Output of a DFT surrogate for real and hypothetical materials

Calculations on Cr$_{4}$Ti$_{5}$PtO$_{18}$ in No. 2 with ML-r2SCAN+U yield a largest local moment of 2.35 Bohr magnetons.

With ML-DFT-r2SCAN, we obtain for Fe4Pt5Si in P4/mmm a fraction of incident sunlight absorbed by an opaque specimen of 37.9 %.

With ML-DFT-r2SCAN, we obtain for La$_{5}$Cr$_{2}$Bi in No. 140 a density of states at the Fermi level of 0.79 per eV per atom.

Calculations on CsRb(SH)2 in Pnn2 with ML-r2SCAN+rVV10 and r2SCAN yield a centre of the most intense infrared absorption band of 453 cm⁻¹.